These calculated values have been blurred a little, so none is exact.

When a nearest-neighbor V_{Si}–F_{O} pair in disilicon dinitride oxide (Cmc2₁) (remark: the host may rearrange around F_O–v_Si(0); the host may rearrange around F_O(0); v_Si can rearrange into a lower defect) is treated with approximate HSE, the pairing energy (isolated defects minus complex) for neutral defects is about 5.43 eV.
The value we adopt for the approximate HSE pairing energy (isolated defects minus complex) for neutral defects of a nearest-neighbor V_{N}–Mg_{B} pair in h-boron nitride is 6.3 eV.
At the approximate r²SCAN level, the grain boundary segregation free energy for Pd in Ni at 550 K is -0.4 eV.
Within approximate r2SCAN+rVV10 with HSE06 band edges, the VBO (film relative to the substrate) for I41/a BaWO4(001) on R-3m RbLuO2(0001) comes to about -5.1 eV.
Approximate r2SCAN with HSE06 band edges puts the hole Schottky barrier for PtSn2 on ZnS(001) (remark: this method failed its lab check) at 1.13 eV.
The work of separation W_sep for P42/mnm TaO2(100) on Pmmn Cu3Al(001), according to approximate r2SCAN+rVV10, is 1.5 J/m².
The predicted solute energy within Al₀.₂₅Ga₀.₇₅N referenced to that within GaN for Mg in place of Al or Ga at the interface of Al0.25Ga0.75N on GaN(0001) (2.85×10¹⁴ per cm²), using approximate r²SCAN, is 0.0 eV.
Approximate HSE energy barrier for three-dimensional migration for migration of the manganese interstitial in yttrium oxide (Ia-3, bixbyite, q = +2, unpaired electrons: 5): about 0.7 eV.
Checked the approximate r²SCAN metastable (+1/0) level relative to the valence band maximum for a nearest-neighbor V_{In}–Si_{Ga} pair in IGZO (P2/m, modeled as an ordered alloy) (remark: Si_Ga–v_In(+1) can rearrange into a lower defect; the host may rearrange around Si_Ga–v_In(+1); Si_Ga–v_In(0) can rearrange into a lower defect; Si_Ga–v_In can rearrange into a lower defect) and got about -0.9 eV.
This section concerns interfacial O occupying As or P lattice sites in the In₀.₅Ga₀.₅P/GaAs(001) heterostructure (areal density 1.56 × 10¹⁴ cm⁻²), whose ΔE_seg (GaAs bulk → interface) in approximate r²SCAN is -0.52 eV.
